calcium fluoride (110)/gallium(III) selenide (010) stack | ML-r2SCAN+rVV10 with HSE06 band edges | barrier height for holes going from CaF<sub>2</sub> to Ga<sub>2</sub>Se<sub>3</sub> -4.8 eV
interface between YIr and diamond(110) | ML-r2SCAN meta-GGA | interface energy 3.6 J/m2